# Estimates from a network trained on simulations for materials that may not exist

SrYNpO6 in P-31c | ML-r2SCAN meta-GGA | estimated E_g (with SOC) 1.16 eV
Hf6MnPt2 in Amm2 | ML-r2SCAN meta-GGA | elastic constant C33 201 GPa